Surrogate-model predictions

ML-r2SCAN+rVV10 run on Sr(111) on AlN(10−10) (wurtzite structure) (remark: this method failed its lab check) finished: work of separation W_sep = 1.56 J/m²
ML-r2SCAN+rVV10 run on Mo₅Si₃(100)/FeNi(001) finished: work of separation W_sep = 5.01 J/m²
ML-r2SCAN+rVV10 run on MoP(0001)/NdBO₃(011) (remark: this method failed a lab check: work of separation) finished: work of separation W_sep = 1.57 J/m²
ML-r2SCAN+rVV10 run on Pb(111) on a Co-terminated CoSi(111) substrate (remark: this method has passed no lab check, and failed one on pairs that react) finished: work of separation W_sep = 1.6 J/m²
ML-r2SCAN+rVV10 run on Hf(0001)/Ag₂GeO₃(010) (remark: this method failed a lab check: work of separation) finished: work of separation W_sep = 5.06 J/m²
ML-r2SCAN+rVV10 run on BAs(110)/SiO₂(001) [P4₁2₁2] finished: work of separation W_sep = 1.48 J/m²
ML-r2SCAN+rVV10 run on hexagonal GaN(112̄0)/LaNbO₄(010) finished: work of separation W_sep = 1.73 J/m²
ML-r2SCAN+rVV10 run on F-43m SiGe(110) on Fd-3m ZnAl2O4(110) finished: work of separation W_sep = 1.64 J/m²
ML-r2SCAN+rVV10 run on Fd-3m ZrW2(100) on Amm2 KNbO3(010) (remark: this method failed a lab check: work of separation) finished: work of separation W_sep = 1.92 J/m²
ML-r2SCAN+rVV10 run on MoC(101̄0)/OsAl₂(110) (remark: this method failed a lab check: work of separation) finished: work of separation W_sep = 3.98 J/m²
ML-r2SCAN+rVV10 run on VN(100)/Fe₃O₄(100) finished: work of separation W_sep = 2.97 J/m²
ML-r2SCAN+rVV10 run on Pm-3m Ni3Si(111) on P63/mmc Zr2InN(0001) finished: work of separation W_sep = 4.76 J/m²